Approximate values: calculated results with some random noise added.

For reference, the approximate HSE06 solute segregation energy ΔE_seg referenced to a bulk-like site in Si for In replacing Ge or Si at the interface between Ge and the Si(111) substrate (1.95×10¹⁴ per cm²) is about -0.5 eV.
System: Mo3S4 on 4H-SiC(0001) (remark: this method failed its lab check); functional: approximate r²SCAN with HSE06 band edges; Φ_Bn: 0.99 eV.
The short answer is that the approximate r2SCAN ΔE relative to the closest pair (lowest found, q = 0, d = 4.28 Å) for Hf on the In site paired with N on the O site in c-In2O3 is 0.01 eV.
If approximate r2SCAN is used for H hopping between interstitial positions in rhombohedral LaAlO3 (R-3c, #167, 1- charge state), the resulting upper bound for the barrier height of long-range 3-D migration is about 0.91 eV.
Within approximate HSE06, the migration energy along [0 0 1] for Mg hopping between interstitial positions in zircon-type ZrSiO4 (I4_1/amd, #141, 2+ charge state) comes to 0.31 eV.
The complex binding energy (positive = bound) for neutral pair from neutral constituents obtained with approximate HSE06 for C on the N site paired with Mg on the Al site in AlN is 1.44 eV.
Going by approximate HSE06, the complex binding energy (positive = bound) for neutral pair from neutral constituents for F on the C site paired with P on the Si site in 4H-SiC should be 1.98 eV.
Approximate HSE06 predicts the substitutional impurity energy on the phosphorus site in the bulk region of InP, referenced to the principal interface site for O in place of As or P at the interface of In0.5Al0.5As on InP(001) (1.43×10¹⁴ per cm²) to be 0.33 eV.
In the case of the In0.1875Al0.0625Ga0.75As/Al0.0625Ga0.9375As0.75P0.25 interface, pseudomorphic on GaAs(001), the VBO (In0.1875Al0.0625Ga0.75As − Al0.0625Ga0.9375As0.75P0.25) from approximate HSE06 + SOC is about 0.2 eV.
Estimated segregation energy relative to the bulk for the Ge-site Ga impurity in the amorphous overlayer of the Ti0.50(Si,Ge)0.50/Si0.5Ge0.5 contact (wide sample #4, site #11, neighbors Ti ×4, Ge ×2, Si ×1) (approximate HSE06 + SOC): about -0.82 eV.
With exchange and correlation described by approximate r2SCAN, the minimum segregation energy for gold containing dissolved calcium at 900 kelvin is -0.65 eV.
Here the barrier to long-range migration in three dimensions for Mn migration by the interstitial mechanism in Si (Fd-3m, diamond-cubic, charge 0, unpaired electrons: 3) (remark: The lowest form's or the saddle's largest moves, in the smaller cell and then in HSE06, add up to over 0.8 Å, so HSE06's value is less sure) is given by approximate r2SCAN as 0.9 eV.
Turning to the KNbO3/SrZrO3 interface, pseudomorphic on SrZrO3(001), the approximate dielectric-dependent hybrid + SOC VBO (KNbO3 − SrZrO3) amounts to 0.77 eV.
Based on approximate HSE06, the complex binding energy (positive = bound) for neutral pair from neutral constituents for Ga on the In site paired with a H interstitial defect in bixbyite In2O3 is estimated at 0.60 eV.
Going by approximate HSE06, the complex binding energy (positive = bound) for (Al_In–Zn_In)^{1-} from Al_In^{0} + Zn_In^{1-} for Al on the In site paired with Zn on the In site in cubic In2O3 should be about -0.29 eV.
Method: approximate HSE06; property: solute segregation energy ΔE_seg referenced to a bulk-like site in Si; structure: the Ge/Si(110) heterojunction with Cu incorporated interstitially at the interface (1.59×10¹⁴ per cm²) (remark: another sort of site lies lower); value: 0.07 eV.
For N substituting for Ge or Si at the Si0.5Ge0.5/Si(110) heterointerface (1.19×10¹⁴ per cm²) (remark: another sort of site lies lower; the alloy is an ordered stand-in), we find the approximate HSE06 E(solute at interface) − E(solute in bulk Si0.5Ge0.5) to be 0.0 eV.
Approximate HSE06 predicts the (2+/3+) charge transition level below the CBM for Fe on the Ga site paired with the Ga self-interstitial in GaN (remark: Fe_Ga–Ga_i(+3) has rearranged away from the named sites; Fe_Ga–Ga_i(+2) has rearranged away from the named sites) to be 3.05 eV.
